| compound | symmetry | theory | result |
|---|---|---|---|
| tetragonal AcBiTeS2 | P4/nmm | ML-r2SCAN+rVV10 | m_h 0.315 m₀ |
| monoclinic DyPS4 | P21/c | ML-r2SCAN+rVV10 | m_h 1.62 m₀ |
| triclinic Al(TeO4)F | P-1 | ML-r2SCAN | m_h 3.8 m₀ |
| trigonal CaPt(SbO4)2 | P-3 | ML-r2SCAN | m_h 3.6 m₀ |
| monoclinic LiCuPS4 | C2/c | ML-r2SCAN | m_h 2.57 m₀ |
| orthorhombic KYMnSe3 | Cmcm | ML-r2SCAN+rVV10 | m_h 2.83 m₀ |
| monoclinic BaZrSi2O7 | P21/c | ML-r2SCAN | m_h 5.7 m₀ |
| tetragonal Sr2Mg3S5 | I4/mmm | ML-HSE06 with spin-orbit coupling where it matters, averaged at 300 K, over all directions | HSE06 mean hole effective mass m_h* 0.97 m₀ |
| tetragonal Na2TlGaSe4 | I-4 | ML-r2SCAN+rVV10 | m_h 0.89 m₀ |
| orthorhombic CdSc2Se4 | Pnma | ML-r2SCAN | m_h 0.64 m₀ |
| monoclinic Cs3RbNp2Se6 | C2/m | ML-r2SCAN+rVV10 | m_h 6.3 m₀ |
| N5H10 | P21/c | ML-r2SCAN+rVV10 | m_h 2.78 m₀ |
| orthorhombic Ba3(BO3)2 | Pnnm | ML-r2SCAN | m_h 3.06 m₀ |
| MgSe | F-43m | ML-r2SCAN, averaged at 300 K, over all directions | direction-averaged hole mass 1.31 m₀ |
| monoclinic Sr2P2Se6 | P21/c | ML-HSE06 with spin-orbit coupling where it matters, averaged at 300 K, over all directions | HSE06 mean hole effective mass m_h* 1.71 m₀ |
| orthorhombic Sr3P4 | Fdd2 | ML-r2SCAN | m_h 1.84 m₀ |
| Sr4Te3S | P4/mmm | ML-r2SCAN+rVV10 | m_h 0.64 m₀ |
| cubic K2TaNpO6 | Fm-3m | ML-r2SCAN | m_h 3.8 m₀ |
| orthorhombic Cd2(SeO3)F2 | Pnma | ML-r2SCAN | m_h 4.8 m₀ |
| LuAlMo3SeS8 | P21 | ML-HSE06 with spin-orbit coupling where it matters, averaged at 300 K, over all directions | HSE06 mean hole effective mass m_h* 1.21 m₀ |
| K2AuCl4 | P4/mmm | ML-r2SCAN+rVV10 | m_h 5.4 m₀ |
| rhombohedral Ca4Pa2PdAuO12 | R3m | ML-r2SCAN+U | m_h 4.9 m₀ |
| orthorhombic Be3As2S6 | Pnma | ML-r2SCAN, without spin-orbit coupling, averaged at 300 K, over all directions | direction-averaged hole mass 1.01 m₀ |
| orthorhombic Ba2Sc6InBiSe14 | Cmc21 | ML-r2SCAN+rVV10 | m_h 1.17 m₀ |